Surrogate-model predictions

[estimated r2SCAN+rVV10] WSi2(001)/Rb2SnCl6(100) (remark: this method failed a lab check: work of separation): work of separation = 0.3 J/m²
[estimated r2SCAN+rVV10] GaSb(111)A/CaCd2As2(0001): work of separation = 0.6 J/m²
[estimated r2SCAN+rVV10] La2Si2O7(001)/monoclinic Al2O3(100): work of separation = 1 J/m²
[estimated r2SCAN+rVV10] Hf3AlN(001)/PbSe(111) (remark: this method failed a lab check: work of separation): work of separation = 1.9 J/m²
[estimated r2SCAN+rVV10] Rh(001) on Nb-terminated NbB2(0001) (remark: this method has passed no lab check, and failed one on pairs that react): work of separation = 6.7 J/m²
[estimated r2SCAN+rVV10] Pd2B(010)/LiZnN(100) (remark: this method failed a lab check: work of separation): work of separation = 2.1 J/m²
[estimated r2SCAN+rVV10] Pt3Si(10-1)/BiFeO3(11-20) (remark: this method failed a lab check: work of separation): work of separation = 2.1 J/m²
[estimated r2SCAN+rVV10] TiS2(0001)/Lu2Si2O7(010): work of separation = 0.5 J/m²
[estimated r2SCAN+rVV10] Sc(0001) on Al-terminated LiAlO2(101) (remark: this method failed a lab check: a work of adhesion's change between two substrates): work of separation = 2.6 J/m²
[estimated r2SCAN+rVV10] Cmcm ScSi(010) on I-42d MgGeAs2(100) (remark: this method failed a lab check: work of separation): work of separation = 1.8 J/m²
[estimated r2SCAN+rVV10] Ta2C(0001)/K2O(111) (remark: this method failed a lab check: work of separation): work of separation = 0.7 J/m²
[estimated r2SCAN+rVV10] DyH2(110)/Ti6O(0001): work of separation = 2.2 J/m²
[estimated r2SCAN+rVV10] TiW(100) [bcc (100)]/NdZn(111): work of separation = 2.9 J/m²
[estimated r2SCAN+rVV10] Ac2O3(0001)/monoclinic HfZrO4(001) [ferroelectric hafnia (100)]: work of separation = 2 J/m²
[estimated r2SCAN+rVV10] MgV2O6(001)/Ca2SiO4(110): work of separation = 1.1 J/m²
[estimated r2SCAN+rVV10] VNi3(001)/cubic ZnS(100) (remark: this method failed a lab check: work of separation): work of separation = 2.6 J/m²
[estimated r2SCAN+rVV10] Bi2Ir2O7(111)/LiGa(111): work of separation = 2.2 J/m²
[estimated r2SCAN+rVV10] Fddd TiGe2(001) on I-4 Ti3Ge(110): work of separation = 3.2 J/m²
[estimated r2SCAN+rVV10] Al(111)/CuAlTe2(001) (remark: this method failed a lab check: work of separation): work of separation = 0.8 J/m²
[estimated r2SCAN+rVV10] Ca2Si(001)/Ba2OTe(001): work of separation = 0.5 J/m²
[estimated r2SCAN+rVV10] Ta(100)/MgTa2O6(100) (remark: this method failed a lab check: work of separation): work of separation = 2.1 J/m²
[estimated r2SCAN+rVV10] fcc Co(110)/TiGe2(010): work of separation = 3.6 J/m²
[estimated r2SCAN+rVV10] Fm-3m NiSi2(111) on Pbam Y4C5(010): work of separation = 3.2 J/m²
[estimated r2SCAN+rVV10] Hf5Ge3(10-10)/CaNb2O6(100) (remark: this method failed a lab check: work of separation): work of separation = 0.8 J/m²
[estimated r2SCAN+rVV10] RuAl(110) on WO2(111) (remark: this method has passed no lab check, and failed one on pairs that react): work of separation = 2.3 J/m²
[estimated r2SCAN+rVV10] CsCuO(110)/hexagonal CuAlO2(11-20): work of separation = 0.5 J/m²
[estimated r2SCAN+rVV10] Ni(100)/TaN(10-11) (P-62m): work of separation = 3.7 J/m²
[estimated r2SCAN+rVV10] Fm-3m ThN(100) on Pnma CaZrO3(100) (remark: this method failed a lab check: work of separation): work of separation = 1.3 J/m²
[estimated r2SCAN+rVV10] IrO2(110)/Nb3Au(111): work of separation = 4.8 J/m²
[estimated r2SCAN+rVV10] LiTl(110)/Cr(110): work of separation = 2.4 J/m²
[estimated r2SCAN+rVV10] I4/mcm TiSb2(112) on P3121 GeO2(10-10) (remark: this method failed a lab check: work of separation): work of separation = 2.5 J/m²
[estimated r2SCAN+rVV10] NbAu2(10-10)/RuAl2(001) (remark: this method failed a lab check: work of separation): work of separation = 3.8 J/m²